* KAgPuCl6 in P-31c: ML-r²SCAN+rVV10 electron DOS effective mass 15.9 m0
* C5H16N2O11S2Am in P-1: ML-r²SCAN+rVV10 electron DOS effective mass 17.1 m0
* C8H3BrTe3 in P2_1/c: ML-r²SCAN+rVV10 electron DOS effective mass 2.9 m0
* RhSc3O6 in P-1: ML-DFT (r2SCAN) electron DOS effective mass 4.4 m0